# ML estimates for possibly hypothetical materials (not first-principles results)

compound, space group, functional, electron effective mass [m_e]
Li2AgP4O12, "P-1, no. 2", ML-r²SCAN, 20
Ba2RuO2F3, Ibam, ML-r²SCAN, 3
TlPdIrF6, P312, ML-r²SCAN, 16
potassium cerium telluride KCeTe2, "Cm, no. 8", ML-r2SCAN+rVV10, 28